# Approximate values from a learned model for possibly hypothetical materials (not calculations)

CaEuOH6 (F-43m); ML-r2SCAN; energy gain of the FM state over the most stable alternative spin configuration: 3 meV per magnetic atom